Predictions of a model fitted to DFT for real and hypothetical materials (not simulated directly):

| Crystal | Method | Remark | Density [g/cm³] |
|---|---|---|---|
| Nb0.83W0.17 amorphous alloy | ML-r²SCAN+rVV10 | a learned potential made the glass | 9.81 |
| Ta0.68Ti0.24Hf0.08 amorphous alloy | ML-DFT (r2SCAN) | a learned potential made the glass | 13.47 |
| a-Si0.45Hf0.42Y0.13Ox | ML-r²SCAN+rVV10 | a learned potential made the glass | 5.55 |
| Fe0.59Al0.27Nb0.14 amorphous alloy | ML-DFT (r2SCAN) | a learned potential made the glass | 6.54 |
| a-P0.6Ga0.4Ox | ML-r²SCAN+rVV10 | a learned potential made the glass | 3.12 |
| Sn0.59B0.36Ti0.03Co0.02 amorphous alloy | ML-DFT (r2SCAN) | a learned potential made the glass | 6.03 |
| a-Se0.36Te0.35Si0.29 | ML-r²SCAN+rVV10 | a learned potential made the glass | 3.93 |
| a-Ge0.33W0.23Ga0.24Zn0.2Ox | ML-r²SCAN+rVV10 | a learned potential made the glass | 5.05 |
| amorphous Hf oxynitride with 11% N | ML-r²SCAN+rVV10 | a learned potential made the glass | 9.68 |
| amorphous Ga43Ba35Hf22 oxide | ML-r²SCAN+rVV10 | a learned potential made the glass | 6.02 |
| Fe0.73Zr0.14B0.13 amorphous alloy | ML-DFT (r2SCAN) | a learned potential made the glass | 7.29 |
| amorphous Pb61In27Si12 oxide | ML-r²SCAN+rVV10 | a learned potential made the glass | 7.39 |
| a-Si0.56Ta0.44Ox | ML-r²SCAN+rVV10 | a learned potential made the glass | 4.60 |
| a-TaNbOx (Ta:Nb = 93:7) | ML-r²SCAN+rVV10 | a learned potential made the glass | 7.23 |
| amorphous boron oxide | ML-r²SCAN+rVV10 | a learned potential made the glass | 2.05 |
| amorphous Ta96Zn4 oxide | ML-r²SCAN+rVV10 | a learned potential made the glass | 7.48 |
| a-Ta0.6La0.25Si0.15Ox | ML-r²SCAN+rVV10 | a learned potential made the glass | 6.73 |
| a-Hf0.57Nb0.36Y0.07Ox | ML-r²SCAN+rVV10 | a learned potential made the glass | 7.25 |
| amorphous Hf74Sc15Zn11 oxide | ML-r²SCAN+rVV10 | a learned potential made the glass | 8.51 |
| a-Hf0.82Ge0.14Ta0.04Ox | ML-r²SCAN+rVV10 | a learned potential made the glass | 8.71 |
| amorphous silicon barium zirconium oxynitride (Si0.65Ba0.19Zr0.16O1.479N0.221) | ML-r²SCAN+rVV10 | a learned potential made the glass | 3.61 |
| amorphous Si61Sr30Al9 oxide | ML-r²SCAN+rVV10 | a learned potential made the glass | 3.11 |
| a-Al0.7Zr0.18Hf0.09La0.03Ox | ML-r²SCAN+rVV10 | a learned potential made the glass | 4.51 |
| a-Sn0.87Si0.08In0.05Ox | ML-r²SCAN+rVV10 | a learned potential made the glass | 6.26 |
| a-Nb0.75Hf0.17Ta0.08Ox | ML-r²SCAN+rVV10 | a learned potential made the glass | 5.12 |
| amorphous silicon magnesium oxynitride (Si0.91Mg0.09O0.916N0.663) | ML-r²SCAN+rVV10 | a learned potential made the glass | 2.70 |
| amorphous Ga26Ge11Se63 | ML-r²SCAN+rVV10 | a learned potential made the glass | 4.57 |
| a-Se0.54S0.24Cu0.22 | ML-r²SCAN+rVV10 | a learned potential made the glass | 4.18 |
| a-YAlOx (Y:Al = 58:42) | ML-r²SCAN+rVV10 | a learned potential made the glass | 4.41 |
| Mo0.71B0.29 amorphous alloy | ML-DFT (r2SCAN) | a learned potential made the glass | 9.02 |
| Fe0.47B0.34Zr0.14Si0.05 amorphous alloy | ML-DFT (r2SCAN) | a learned potential made the glass | 6.65 |
| amorphous Fe59In18Co12As11 oxide | ML-r²SCAN+rVV10 | a learned potential made the glass | 5.50 |